formula; symmetry; case; method; remark; result
BaBr₂(001)/GdNbO₄(110) stack; -; -; ML-r2SCAN+rVV10 with HSE06 band edges; 4f levels left out; valence band offset of the film with respect to the substrate 0.4 eV
amorphous Zr60Ti33Nb7 oxide; -; -; ML-r2SCAN with HSE06's shift; "a learned potential made the glass; this method failed a lab check"; estimated Tauc-plot optical bandgap 4.3 eV
triclinic SrCaYBiO₆; P1̄, #2; -; ML-r2SCAN+rVV10; -; effective hole mass 4 m0
H-terminated diamond(111) contacted by TaAl₃; -; -; ML-r2SCAN meta-GGA; -; interfacial energy σ 0.8 J/m²
Fe7Ge; Im-3m; (110) surface; an ML model of the study of adsorption in HSE06+D4 (starting from r2SCAN's structures); -; HSE06-D4 Ead of S -2.8 eV
tetragonal MnPt₅P; P4/mmm, #123; -; ML-r2SCAN meta-GGA; -; bulk modulus B 227 GPa
GaN with a Hf₀.₇P₀.₃O₁.₃₁N₀.₅₆ overlayer; -; -; ML-r2SCAN with hybrid band edges; "a learned potential made the glass; this method failed a lab check"; electron tunneling barrier 1.9 eV
orthorhombic Ga₃HgO(001) surface; Cmcm, #63; -; ML-r2SCAN meta-GGA; -; surface energy σ 0.4 J/m²